ML-DFT (r2SCAN) gives the (001) Sr3Br2F4 surface (#139) a valence band maximum below the vacuum level of 7.82 eV.
ML-hybrid DFT (HSE06) predicts that La17BiY6O36 (#1) has an estimated band gap of 4.46 eV.
ML-DFT (r2SCAN) gives Ba5Si2 (C2/c) a Drude plasma frequency of 0.80 eV.
ML-DFT (r2SCAN) gives MgSb2Se4 (#12) an ion-clamped dielectric constant of 9.4.
an ML model of the study of a defect (r2SCAN+rVV10, against HSE06's band edges) predicts that interstitial H in Sb4Se3S3 (Pmc21) (remark: further charges may be stable) has a defect formation energy for a midgap Fermi level, minimized over the allowed atomic chemical potentials of 0.75 eV.
ML-HSE06+D3 predicts that ordered CdSe0.25S0.75 (#121) has an E_form of -0.74 eV/atom.
ML-DFT (r2SCAN) predicts that La6PdAg2 (#38) has a modulus of rigidity (G) of 11.3 GPa.
ML-r2SCAN+rVV10 predicts that amorphous Co59Ga32Sb9 oxide (remark: a learned potential made the glass) has a modulus of elasticity of 107 GPa.
an ML model of a dielectric-dependent hybrid+SOC predicts that yttrium indium oxide/barium zirconate, coherently strained to (001)-oriented KTaO3 (remark: this method failed a lab check) has a conduction band discontinuity ΔE_c (positive if higher in the second layer) of -0.12 eV.
ML-DFT (r2SCAN) predicts that PaAlCu2Cl4F6 (P212121) has an estimated band gap of 1.08 eV.
ML-DFT (r2SCAN) predicts that the (101) face of Hf7O13(TeO3) (#1) has a valence band maximum below the vacuum level of 6.46 eV.
ML-r2SCAN and r2SCAN+rVV10 predicts that H4C4N (Pmc21) has an ion-clamped dielectric constant of 2.99.
ML-DFT (r2SCAN) gives lead tetraborate (PbB4O7) (#31) an ion-clamped dielectric constant of 3.69.
ML-r2SCAN+rVV10 gives the (010) surface of MgCdNi3Pb3Se4S4 (Pmn21) a surface formation energy of 0.53 J m⁻².
ML-DFT (r2SCAN) gives W5VC5 (C2/m) a B_0 of 350 GPa.
an ML model of a dielectric-dependent hybrid+SOC predicts that calcium titanate/lead metastannate, coherently strained to (001)-oriented CaZrO3 (remark: this method failed a lab check) has a valence band discontinuity ΔE_v (positive if higher in the first layer) of -0.43 eV.
ML-r2SCAN+U and HSE06 predicts that Zn2AlAsO6 (#15) has a static dielectric constant ε_0 of 10.0.
ML-hybrid DFT (HSE06) gives the (100) surface of Mg2Pt3O8 (P4332) (from the bulk band edges) a valence band maximum below the vacuum level of 6.94 eV.
ML-DFT (r2SCAN) gives amorphous SiO2/HfO2 with an oxide layer of 50% Ra and 50% W (remark: a learned potential made the glass; this method failed a lab check; the HfO2 is largely crystalline) a ΔV_th of -0.810 V.
ML-r2SCAN+rVV10 gives Sr4ZrN4 (P-1) an E_form of -1.17 eV/atom.
ML-DFT (r2SCAN) gives Hf2Zr4Cu3O15 (#98) a modulus of rigidity (G) of 77 GPa.
ML-DFT (r2SCAN) predicts that a stack with a mixed oxide of cesium (50%) and radium (50%) between amorphous SiO2 and amorphous HfO2 (remark: a learned potential made the glass; this method failed a lab check; the HfO2 is largely crystalline) has a ΔV_th of -1.801 V.
ML-r2SCAN+D3 predicts that a-Al11As49Te14Se26 (remark: a learned potential made the glass) has an estimated band gap excluding tail states of 1.41 eV.
an ML model of a learned potential gives amorphous Sr66Si24La10 oxide a mass density of 4.28 g/cm^3.
ML-DFT (r2SCAN) predicts that the (0001) Mo8Cd2C7 surface (#156) has an E_ad of S using r²SCAN of -0.44 eV.
ML-r2SCAN+rVV10 predicts that Mg3SO2 (C2221) has a lattice contribution to the thermal conductivity at 300 K (directional average, single isotope per element, r2SCAN + BTE) of 10.8 W/mK.
ML-DD-RSH-CAM gives O on Cl's site in ScOCl (R-3m) (remark: further charges may be stable) an acceptor ionization energy (-/0) of 2.51 eV.
ML-DFT (r2SCAN) predicts that Ga2Cr3O12 (#148) (at 300 K) has a κ_lat without phonon-isotope scattering of 1.24 W/mK.
ML-DFT (r2SCAN) gives the (20-1) face of tin dioxide (SnO2) (#15) (from the bulk band edges) a valence band maximum below the vacuum level of 8.56 eV.
ML-r2SCAN with HSE06 band edges predicts that YAu deposited on β-Ga2O3(001) (remark: this method failed a lab check) has a φ_Bn of -0.13 eV.
ML-hybrid DFT (HSE06) gives Li5V2N5 (#12) an estimated band gap of 2.36 eV.
an ML model of a learned potential predicts that a-(Al2O3)0.444(SiO2)0.489(Y2O3)0.037(SrO)0.03 has a mass density of 2.81 g/cm^3.